Machine-learning estimates, not calculations

body-centered cubic tungsten (110)/ditantalum nitride (10-10) interface | ML-predicted r²SCAN+rVV10 | ideal work of separation 4.5 J/m2
CuBSe2 (101)/hafnium triselenide (001) interface | ML-predicted r²SCAN+rVV10 | ideal work of separation 0.4 J/m2
ruthenium aluminide (110)/nickel disilicide (110) interface | ML-predicted r²SCAN+rVV10 (remark: this method has passed no lab check, and failed one on pairs that react) | ideal work of separation 4.1 J/m2
BaNb7O9 (001)/Ti5Si4 (001) interface | ML-predicted r²SCAN+rVV10 | ideal work of separation 1.9 J/m2